Q: What does ML-r2SCAN+rVV10 with HSE06 band edges give for PdCoO₂ (011̄2)/cubic cadmium selenide (110) (remark: this method failed a lab check)?
A: The electron injection barrier is 0.04 eV.

Q: What does ML-r2SCAN+rVV10 give for amorphous Zn₀.₈₉Ga₀.₁₁O₁.₀₅₅ (remark: a learned potential made the glass)?
A: The E_form is -1.59 eV atom⁻¹.

Task: estimate the ML-r2SCAN+U result for Ga₂O₃F [Amm2] (remark: without LO-TO splitting).
Answer: highest Γ-point phonon frequency 898 cm⁻¹

Task: estimate the ML-DFT (r2SCAN) result for Au₃Nb(1 0 4) surface [P4/mmm].
Answer: r2SCAN E_ad(CH₃) 0.30 eV

Q: What does ML-r2SCAN+rVV10 with HSE06 band edges give for a S-on-Sm antisite in Sm₁₀S₁₉ [P4₂/n] (growth conditions most conducive to defect formation) (remark: further charges may be stable)?
A: The formation energy with the Fermi level at midgap is 1.88 eV.

Q: What does an ML model of the study of a defect (r2SCAN, against HSE06's band edges) give for the Li interstitial in ZnGeO₃ [R3̄] (remark: further charges may be stable)?
A: The defect formation enthalpy at mid-gap E_F under the growth conditions most favourable to the defect is 0.18 eV.

Task: estimate the ML model of the study of a defect (r2SCAN, against HSE06's band edges) result for the Ru interstitial in CaSiO₃ [P2₁/c] (remark: further charges may be stable).
Answer: defect formation enthalpy at mid-gap E_F under the growth conditions most favourable to the defect 4.27 eV

Q: What does ML-r2SCAN+rVV10 give for gold (100) with a lead telluride (110) overlayer (remark: this method failed a lab check)?
A: The W_sep is 1.31 J m⁻².